Crystal  Space group  Theory  44 component of the elastic stiffness tensor in Voigt notation [GPa]
monoclinic Ta₂Pd₄Cr  C2/m  ML-r²SCAN  95.3
Sr8LaGa4Ge7Pt7  P312  ML-r²SCAN  33.5
orthorhombic RbLiHfS₃  Cmcm  ML-r²SCAN  16.9
monoclinic N₁₈H₁₈O₆Zn  C2  ML-r2SCAN+rVV10  9.9
triclinic Na₁₂HfTi₃O₁₄  P1  ML-r2SCAN+rVV10  33.5
tetragonal Fe₂Ti₂TeSe  P4̄m2  ML-r2SCAN+rVV10 and r2SCAN  79.8
trigonal Li₉MnB₄Pt₃W₃  P3̄m1  ML-r²SCAN  47.9
cubic TbNi₄Ag  F4̄3m  ML-r²SCAN  73.3
tetragonal ZrSc₃IrPt₅  I4̄2m  ML-r²SCAN  84.5
orthorhombic La₂MgZn₄Ni₃  Cmc2₁  ML-r²SCAN  30.2
orthorhombic Pt₃Cu₃In₂  Pmmm  ML-r²SCAN  77.7
tetragonal Ce₂MnGa₂Co  P4/nmm  ML-r²SCAN  39.2
orthorhombic EuPt  Cmcm  ML-r²SCAN  31.0
cubic LuY₃Mn₄Au₄  Pm3̄m  ML-r²SCAN  45.9
tetragonal HfTi₂Sn  P4mm  ML-r²SCAN  75.7
orthorhombic Rb₄Ca₄Ge₃C₃O₁₈  Pnnm  ML-r²SCAN  25.2